Estimates, from a fitted model

For each compound: ML-estimated bandgap [eV]; ML-estimated thermal conductivity [W m⁻¹ K⁻¹]
Y2Te0.06S2.94 = 2.70 2.19
LiAlCu2Te4 = 0.85 2.43
As0.1P0.9 = 0.39 9.0
K1.8Ni0.2O = 1.52 1.53
BaBrI0.25F0.75 = 5.99 1.10
La0.3332Ce0.6468FeO3 = 1.71 3.80
Ba6LuN5 = 1.21 1.16
SrCdGeSe4 = 2.45 0.80
Sb1.9As0.1Se3 = 1.14 0.78
Cd2Si = 0.51 7.4
Ba(TlS)2 = 2.11 0.83
Rb4Mn4Ag9S12 = 1.53 0.469
B0.95Ga0.05P = 2.12 148
CsAuCl2.55Br0.45 = 1.82 0.61
MnAl2PbS6 = 2.30 1.18
CsPrHgTe3 = 1.68 0.472
RbY(TiO3)2 = 3.34 2.37
Rb3SnTe3 = 1.66 0.53
Cs0.85K0.15P3CdO9 = 5.95 1.60
Rb2SnBr5.43I0.57 = 2.25 0.468
Cu4NiGe1.8Si0.2S7 = 1.39 1.80
Al0.85In0.15P = 2.42 16.4
Mn0.4Co0.6O = 3.08 5.8
Mg2Fe3Nb3O14 = 2.02 3.35